Estimates, from a fitted model

# ML-estimated forbidden gap [eV]; ML-estimated isotropic shear modulus [gigapascals]; ML-estimated electronic dielectric constant
PrTi2IO9 is 3.08 55 4.43
AgZnSbS3 is 1.91 17.3 7.6
CsReS4 (cesium rhenium sulfide) is 1.90 6.7 4.69
monoclinic Eu1.88Tm0.12O3 (europium thulium oxide) (P21/c) is 4.03 57 4.28
Li2NiSi3S8 is 2.39 18.0 4.83
NiAl2Se4 (nickel aluminum selenide) is 1.32 21.4 6.8
orthorhombic RbAu3As3 (rubidium gold arsenide) (Pmmn) is 0.93 13.8 10.5
orthorhombic RbEuSiS4 (P212121) is 1.78 13.8 4.89
Na2NbAgSe4 (sodium niobium silver selenide) is 2.12 7.3 4.78
cubic MnEr2Te4 (manganese erbium telluride) (Fd-3m) is 1.27 18.4 8.1
AlAsSe4 is 1.82 11.1 6.5
Bi1.6Ti0.4O3 (bismuth titanium oxide) is 2.88 38.2 6.2
Ba5Ho4Te4Se7 is 1.98 23.2 6.1
CsAg2TeO6 is 1.65 21.9 5.8
Na3MnAsSeS5 is 1.96 12.4 4.63
Ba0.8Si0.2F2 is 8.09 23.4 2.25
Cu0.03Ag0.97Cl is 3.15 7.6 3.95
Cs2.7Rb0.3Hf2P5S18 is 2.82 10.5 4.40
Cr0.81V0.19O2 (chromium vanadium oxide) is 0.81 92 8.0
BaBiTe2.97Se0.03 is 0.33 18.0 17.5
RbYTe3O8 is 3.51 20.6 3.80
GeSbTe3 is 0.43 15.4 23.8
Rb0.05Na0.95Ag2SbS4 is 2.18 11.1 5.8
Sm1.99Nd0.01O3 is 4.91 56 4.11